Estimates from a network trained on simulations for possibly hypothetical materials:

Within ML-r²SCAN with HSE06 band edges, the ReSi/ZnO (0001) interface (remark: this method failed a lab check) is found to have an electron injection barrier of -0.8 eV.
Within ML-HSE06 hybrid DFT, Si29Ge3Te36Se32 glass (remark: a learned potential made the glass) is found to have an estimated electronic band gap ignoring tail states of 2.1 eV.
Within ML-r²SCAN+rVV10, Na3KCu2P2 (Pm, monoclinic) is found to have a hole effective mass of 1.1 mₑ.
Within ML-r²SCAN+rVV10, B-terminated ZrB2 (0001) (aluminium diboride type) covered by Pd (111) (remark: this method failed a lab check) is found to have a work of separation of 4.7 J m⁻².